These calculated values have been blurred a little, so none is exact

crystal & symmetry & system & theory & remark & result \\
\hline
HfO2 & Pca21 & silicon on the hafnium site & approximate HSE06 & - & +1/0 level, VBM-referenced 1.07 eV \\
diamond cubic Si & Fd-3m & Se_Si-Te_Si complex & approximate HSE06 & - & binding energy associated with Se_Si(+1) + Te_Si(+1) → Se_Si–Te_Si(+2) 1.16 eV \\
zinc-blende GaAs & F-43m & Te occupying one As site and the Si_Ga substitutional defect side by side & approximate HSE06 & - & binding energy for all-neutral constituents 0.15 eV \\
C & Fd-3m & substitutional beryllium on the carbon sublattice next to a N_C substitution & approximate HSE06 & - & CBM-referenced depth of ε(0/-1) 4.4 eV \\
β-Ga2O3 & - & Si_Ga-V_Ga pair & approximate HSE06 & Si_Ga–v_Ga(+2) can rearrange into a lower defect; the host may rearrange around Si_Ga–v_Ga(+2); the host may rearrange around Si_Ga–v_Ga(+1); Si_Ga–v_Ga can rearrange into a lower defect & transition level above valence band (+2/+1) 0.32 eV \\
wurtzite AlN & P63mc & 1NN complex of the C-on-N substitution with one B atom in place of a host Al atom & approximate HSE06 & - & position of the 0/-1 level above the VBM 1.9 eV \\
rock-salt MgO & - & Al on Mg's site next to Na on Mg's site & approximate HSE06 & - & pair binding energy for a Fermi level at the valence band's top -0.23 eV \\
α-Al2O3 & - & 1NN complex of a single Ge atom replacing Al with an interstitial H atom & approximate HSE06 & - & binding energy with pair and constituents neutral 2.12 eV \\
monoclinic ZrO2 & - & nitrogen at an oxygen site next to silicon in place of one zirconium atom & approximate HSE06 & the host may rearrange around N_O–Si_Zr(+7); N_O–Si_Zr(+7) may not be converged; N_O–Si_Zr(+5) can rearrange into a lower defect; N_O–Si_Zr(+5) may not be converged & +7/+5 thermodynamic level below the CBM 4.35 eV \\
β-Si3N4 & - & Hf on Si's site & approximate HSE06 & - & distance of the 0/-1 level below the conduction band 0.87 eV \\
hexagonal La2O3 & - & C_O with a neighbouring V_O in charge state 0 & approximate HSE06 & - & migration barrier (within the (0 0 1) plane) 0.81 eV \\
ZrSiO4 & I41/amd & H atom at an interstitial site beside a H atom at an interstitial site & approximate HSE06 & - & equilibrium binding energy at mid-gap -0.18 eV \\
SiC & P63mc & Sb_Si–V_Si complex [-2], 4H, unpaired electrons: 1 & approximate r2SCAN & - & migration barrier (at least along [1 2 0]) 2.9 eV \\
BN & F-43m & Br(i) [-1], zinc-blende & approximate HSE06 & - & energy barrier for diffusion (excluding formation) (in all three dimensions) 3.92 eV \\
rhombohedral LaAlO3 & - & complex of N at an O site and a H_i interstitial & approximate HSE06 & - & binding energy (positive if they attract) (Fermi level at mid-gap) 1.54 eV \\
In0.5Ga0.5As, with In and Ga in alternate (001) planes (the real alloy is mostly random) & - & Zn on Ga's site next to a vacancy of Ga & approximate HSE06 & Zn_Ga–v_Ga(-2) is lower with its parts further apart; the host may rearrange around Zn_Ga–v_Ga(-2); Zn_Ga–v_Ga can rearrange into a lower defect; at or just beyond a band edge in HSE06 & charge transition level (-2/-3) below the conduction band minimum -0.17 eV \\
Ge-I & - & complex of S replacing a Ge atom and a F_i interstitial & approximate HSE06 & - & binding energy (positive if they attract) (between neutral defects) 0.8 eV \\
wurtzite GaN & - & Cd substituting for Ga next to a missing Ga atom & approximate HSE06 & Cd_Ga–v_Ga can rearrange into a lower defect & binding energy associated with Cd_Ga(-1) + v_Ga(-2) → Cd_Ga–v_Ga(-3) -0.48 eV \\
HfZrO4 & Pc & complex of silicon at a hafnium site and a hafnium vacancy, an ordered alloy & approximate HSE06 & the host may rearrange around Si_Hf–v_Hf(0); the host may rearrange around Si_Hf–v_Hf(-1) & transition level for 0/-1 relative to the VBM 1.21 eV \\
LiTaO3 & R3c & diffusing Fe interstitials, q = +3, rhombohedral, unpaired electrons: 5 & approximate r2SCAN & If the spin changes on the way, to 3 unpaired electrons, the barrier in r2SCAN could be as low as 2.51 eV & migration enthalpy (in all three dimensions) 2.35 eV \\
hafnon, HfSiO4 & - & Si_Hf substitutional defect and Y occupying one Hf site on neighbouring sites & approximate HSE06 & the host may rearrange around Si_Hf–Y_Hf(+1); the host may rearrange around Si_Hf(+2) & pair binding energy for a Fermi level at the valence band's top 0.93 eV \\
bulk 2H-MoS2 & - & single O atom replacing S paired with the O_S substitutional defect at nearest-neighbour distance & approximate HSE06 & - & binding energy (positive if they attract) (Fermi level at mid-gap) 0.06 eV \\
bulk 2H-WS2 & - & Nb on the W sublattice adjacent to substitutional N on the S site & approximate HSE06 & - & equilibrium binding energy at the valence band's top -0.01 eV \\
wurtzite ZnO & P63mc & O monovacancy and a vacancy on the O sublattice on neighbouring sites & approximate HSE06 & - & neutral-state association energy -0.07 eV \\